Surrogate-model predictions for materials that may not exist (not first-principles results).

Within ML-HSE06, Al vacancy in AlTlN2 [R-3m] (remark: further charges may be stable) is found to have an E(0/-1) - E_VBM of 0.84 eV.

Within ML-r²SCAN+rVV10, cubic Ir₃Te(100) [Pm3̄n] is found to have a work function Φ of 4.61 eV.

a-Ti-Al-O-N (cation ratio Ti:Al = 75:25, N/(N+O) = 0.27) was studied in ML-r²SCAN with HSE06's shift (remark: a learned potential made the glass; this method failed a lab check), where its estimated band gap energy by the Tauc method equals 3.32 eV.

MnSeO3 [Pnma] was studied in ML-r²SCAN, where its optical dielectric constant equals 4.15.

Within ML-r²SCAN, BaBeH4 [P42/nmc] is found to have a rigidity modulus of 23.4 GPa.

hexagonal Gd₅Rh₃ [P6₃/mcm] was studied in ML-r²SCAN, where its compression modulus equals 73 GPa.

Within ML-r²SCAN+U, triclinic Y₃CdO₆ [P1̄] is found to have an estimated band-gap energy of 0.75 eV.

a Mg (0001) [P6₃/mmc]/MgB₂ (101̄1) [P6/mmm] junction, fit 2 was studied in ML-r²SCAN+rVV10 (remark: this method failed a lab check), where its ideal work of separation equals 1.62 J/m^2.